# Properties predicted by machine learning (not simulated directly)

According to ML-r2SCAN, Mg3Ta3N7 (space group Cmc21) has a r2SCAN-calculated ε_inf of 7.86.